Rough figures, taken from calculations and perturbed at random

β-Ga2O3, Hf at a site normally held by Ga paired with Fe occupying one Ga site at nearest-neighbour distance | approximate HSE06 | binding energy (Fermi level at mid-gap) 0.04 eV
Hf0.5Zr0.5O2 in hafnia's polar orthorhombic form, with Hf and Zr in alternate (001) planes, substitutional Mg on the Hf site next to W on the Hf sublattice | approximate HSE06 | binding energy associated with Mg_Hf(-1) + W_Hf(+2) → Mg_Hf–W_Hf(+1) 0.49 eV
silicon, Ge_Si-Te_Si complex | approximate HSE06 | complex binding energy with E_F at the valence band's top 0.02 eV
ferroelectric orthorhombic HfO2, substitutional Al on the Hf sublattice next to a N_O substitution | approximate HSE06 | energy released by the reaction Al_Hf(-1) + N_O(-1) → Al_Hf–N_O(-2) -0.1 eV